# Predictions of a model fitted to DFT for materials that may not exist

crystal	space group	case	functional	remark	result
Co2Ga9AlAs12	Imm2	-	ML-r²SCAN	-	incompressibility 75 GPa
CdTiRbP2	C2	-	ML-r²SCAN	-	predicted bandgap energy 0.12 eV
Y2O3–HfO2–Ta2O5 glass (52.5 mol% Y2O3, 36.1 mol% HfO2, 11.5 mol% Ta2O5)	-	-	ML-r²SCAN+rVV10	a learned potential made the glass	formation energy -3.73 eV/atom
Zn2MgSe3	C2	-	ML-HSE	-	clamped-ion dielectric permittivity ε(∞) 5.39
In0.3125Ga0.6875As0.1875Sb0.8125/In0.8125Ga0.1875As0.375P0.625 interface, coherently strained to (001)-oriented GaAs	-	-	ML-HSE06+SOC	this method failed a lab check	conduction band step from In0.3125Ga0.6875As0.1875Sb0.8125 to In0.8125Ga0.1875As0.375P0.625 -0.20 eV
VCs2F4	I4/mmm	-	ML-HSE	-	predicted bandgap energy 3.70 eV
Be(0001) coating on spinel-type MgAl2O4(001)	-	-	ML-r²SCAN+rVV10	this method failed a lab check	work of separation 0.51 J m-2
Ni(001) coating on Mg-terminated cubic perovskite-type KMgF3(001)	-	-	ML-r²SCAN+rVV10 with HSE06 band edges	-	barrier height ΦBn 4.47 eV
trigonal Tm2O2S(01-11)/rhombohedral RbYS2(0001) stack	-	-	ML-r²SCAN+rVV10 with HSE06 band edges	4f levels left out	valence band step from RbYS2 to Tm2O2S -3.46 eV
Hf2V3Ni70Ge5	Aem2	(100) surface	ML-r²SCAN	-	work function φ 4.80 eV
Ge9Si15Te76 glass (at.%)	-	-	ML-r²SCAN with HSE06's shift	a learned potential made the glass; this method failed a lab check	predicted optical band gap (Tauc) 0.76 eV
Ir(111) coating on Si-terminated X1 oxyorthosilicate-type La2SiO5(010)	-	-	ML-r²SCAN+rVV10 with HSE06 band edges	-	barrier height ΦBn 2.89 eV
RuGa on Ge(111)	-	-	ML-r²SCAN with HSE06 band edges	this method failed a lab check	barrier height ΦBn 0.68 eV
P63/mmc BaNiO3(10-10) on P-3m1 MgAl2C2(0001)	-	-	ML-r²SCAN+rVV10 with HSE06 band edges	-	valence band step from MgAl2C2 to BaNiO3 -2.59 eV
Ca3ZnTa2O9	P63/m	-	ML-HSE	-	clamped-ion dielectric permittivity ε(∞) 3.66
In0.125Al0.1875Ga0.6875Sb/Cd0.1875Mg0.8125Se0.8125Te0.1875 interface, coherently strained to (001)-oriented AlAs0.25Sb0.75	-	-	ML-HSE06+SOC	this method failed a lab check	conduction band step from In0.125Al0.1875Ga0.6875Sb to Cd0.1875Mg0.8125Se0.8125Te0.1875 -0.07 eV